{"formula": "Tl3MnCl6", "sg": "P2_1/c", "xc": "ML-r2SCAN+U+rVV10", "estimated electronic band gap [eV]": 0.19}
{"formula": "La3AmO6", "sg": "Cmc2_1", "xc": "ML-r2SCAN", "electronic dielectric constant": 4.46}
{"formula": "HfSnSe", "sg": "P4/nmm", "xc": "ML-r2SCAN", "bulk resistivity at room temperature [μΩ-cm]": 36.7}
{"formula": "LiMgBO3", "sg": "P-1", "xc": "ML-r2SCAN", "conduction-band effective mass [m_0]": 0.57}